1L-Bi₂Se₃ supported on NbS₂
functional: ML-r²SCAN+rVV10
unrelaxed separation energy per unit area: 0.27 J/m^2

TaLuNi₂O₆ [Fm-3m]
functional: ML-r²SCAN+U
shear elastic modulus: 92 GPa

Nb₃Ga/CdSe(0001) interface
functional: ML-r²SCAN with HSE06 band edges
remark: this method failed a lab check
n-type Schottky barrier: -0.40 eV

Re₄ZrGe₄(111) surface [I4/mmm]
functional: ML-RPBE
hydrogen adsorption energy calculated with the RPBE functional: -0.54 eV

LiSr₂Ba₂SbTe₃ [P-3m1]
functional: ML-DFT-r2SCAN
total (electronic + ionic) dielectric constant: 12.8

PdNi₂O₄(100) surface [Fd-3m]
functional: ML-RPBE
chlorine adsorption energy calculated with the RPBE functional: -0.05 eV

Zn₂RbCsAs₂ [P-3m1]
functional: ML-DFT-r2SCAN
αV/3 at room temperature: 18.3 ppm/K

La₃Si₃NiH₃Pt [Imm2]
functional: ML-DFT-r2SCAN
formation energy from the elements: -0.86 eV/atom